# A fitted model's guesses for real and hypothetical materials (not first-principles results)

Task: estimate the ML-r²SCAN+rVV10 with HSE06 band edges result for Pt(001) on top of TiO2-terminated BaTiO3(001).
Answer: φ_Bn 0.52 eV

Q: What does ML-r²SCAN+rVV10 with HSE06 band edges give for Na(110) on top of YAlO3(010)?
A: The φ_Bn is 3.02 eV.

Task: estimate the ML-r²SCAN+rVV10 with HSE06 band edges result for Al(111) on MoO3(100) (molybdite structure).
Answer: φ_Bn 0.34 eV

Task: estimate the ML-r²SCAN+rVV10 with HSE06 band edges result for Cu(001) on BaO(001) (rock salt structure).
Answer: φ_Bn 1.30 eV

Task: estimate the ML-r²SCAN+rVV10 with HSE06 band edges result for Cu(111) on top of SrF2(111).
Answer: φ_Bn 3.70 eV

Task: estimate the ML-r²SCAN+rVV10 with HSE06 band edges result for Ta(110) on top of corundum-structured In2O3(11−20).
Answer: φ_Bn -0.71 eV

Task: estimate the ML-r²SCAN+rVV10 with HSE06 band edges result for V(110) on top of SnO2-terminated BaSnO3(001).
Answer: φ_Bn -0.72 eV

Task: estimate the ML-r²SCAN+rVV10 with HSE06 band edges result for Re(0001) on top of ZnF2(110).
Answer: φ_Bn 1.77 eV

Task: estimate the ML-r²SCAN+rVV10 with HSE06 band edges result for Bi(0001) on top of La2SiO5(100).
Answer: φ_Bn 3.34 eV

Q: What does ML-r²SCAN+rVV10 with HSE06 band edges give for Ti(0001) on top of baddeleyite-structured ZrO2(001)?
A: The φ_Bn is 0.83 eV.

Q: What does ML-r²SCAN+rVV10 with HSE06 band edges give for Rh(111) on CeO2(111) (fluorite structure)?
A: The φ_Bn is 0.90 eV.

Q: What does ML-r²SCAN+rVV10 with HSE06 band edges give for Ta(110) on top of 4H-structured SiC(10−10)?
A: The φ_Bn is 1.42 eV.